Estimated by a model fitted to DFT

theta-aluminum oxide in #12, pair made of P at the Al position and Fe at the Al position (P_Al–Fe_Al)
functional: ML-predicted HSE06
pair binding energy for EF = Ev + Eg/2 (energy cost of separating the pair): 0.69 eV

4H-SiC in P63mc, F on C's site next to Mg on Si's site
functional: estimated HSE06
pair binding energy for neutral defects (energy cost of separating the pair): 5.74 eV

monoclinic hafnia in #14, pair made of Mn at an interstitial site and F at the O position (Mnᵢ–F_O)
functional: surrogate HSE06
pair binding energy for F_O⁺ + Mnᵢ²⁺ → (F_O-Mnᵢ)³⁺ (energy cost of separating the pair): -0.4 eV

silicon, pair made of substitutional vanadium and substitutional Pd
functional: surrogate HSE06
pair binding energy for Pd_Si⁻ + vanadium_Si⁰ → (Pd_Si-vanadium_Si)⁻ (energy cost of separating the pair): 1.14 eV

monoclinic IGZO in #10, pair made of F at an interstitial site and Na at the Zn position (Fᵢ–Na_Zn), long-range-ordered alloy
functional: surrogate HSE06
pair binding energy for Na_Zn⁰ + Fᵢ⁺ → (Na_Zn-Fᵢ)⁺ (energy cost of separating the pair): 1.1 eV

monoclinic zirconium dioxide in #14, pair made of Cr at an interstitial site and In at the Zr position (Crᵢ–In_Zr)
functional: estimated HSE06
pair binding energy for In_Zr⁰ + Crᵢ³⁺ → (In_Zr-Crᵢ)³⁺ (energy cost of separating the pair): 0.63 eV

gallium nitride, pair made of Na at an interstitial site and Be at an interstitial site (Naᵢ–Beᵢ)
functional: ML-predicted HSE06
pair binding energy for Beᵢ²⁺ + Naᵢ⁺ → (Beᵢ-Naᵢ)³⁺ (energy cost of separating the pair): -0.75 eV

quartz (silica) in #154, pair made of H at an interstitial site and P at the Si position (Hᵢ–P_Si)
functional: surrogate HSE06
pair binding energy for neutral defects (energy cost of separating the pair): 4.17 eV

β-Ga2O3 in C2/m, P on O's site next to interstitial Li
functional: ML-HSE06
pair binding energy for P_O³⁺ + Liᵢ⁺ → (P_O-Liᵢ)⁴⁺ (energy cost of separating the pair): -0.73 eV